Approximate values: calculated results with some random noise added.

The hole barrier from the lower sheet into the upper that approximate r2SCAN+rVV10 with HSE06 band edges assigns to a PtSeTe/WTeSe heterobilayer (remark: this method failed a lab check: barrier for holes) is about -0.6 eV.
The approximate HSE06 hybrid DFT result for the migration barrier (along [0 0 1]) of migration of the nickel interstitial in rutile germanium(IV) oxide (doubly positive, unpaired electrons: 2) (remark: By the program's test, r2SCAN's top is a crossing of two electronic states, and not a smooth saddle) is about 1.21 eV.
Applied to copper on the zinc site neighboring an oxygen-site vacancy (CuZn–VO) in wurtzite zinc monoxide, approximate HSE06 hybrid DFT gives the binding energy (positive if they attract) (Fermi level at mid-gap) as about 0.55 eV.
Result for an antimonene/HgI2 heterobilayer (remark: this method failed a lab check: barrier for holes), approximate r2SCAN+rVV10 with HSE06 band edges level, hole barrier from the lower sheet into the upper: -1.0 eV.
Our approximate HSE06 hybrid DFT estimate of the metastable transition level above valence band (-3/-4) for phosphorus on the silicon site neighboring titanium on the hafnium site (PSi–TiHf) in zircon-type hafnium(IV) silicate is 7.60 eV.
With the approximate r2SCAN meta-GGA functional, the segregation energy (from the interior of In0.5Ga0.5P) for the In0.5Al0.5P/In0.5Ga0.5P(001) heterojunction with an interfacial Se_P defect (at a coverage of 0.78 × 10¹⁴ atoms cm⁻²) works out to about 0.08 eV.
The short answer is that the approximate HSE06 hybrid DFT binding energy (positive if they attract) (Fermi level at mid-gap) for sulfur on the oxygen site neighboring zirconium on the silicon site (SO–ZrSi) in alpha-quartz silicon(IV) oxide (P3_221) is 0.12 eV.
